formula; symmetry; method; remark; result
CdZnS2; P3m1; ML-DFT (r2SCAN); -; bulk modulus 67 GPa
Pt3In/H-terminated diamond (001) interface; -; ML-r2SCAN with HSE06 band edges; this method failed a lab check; electron barrier 4.9 eV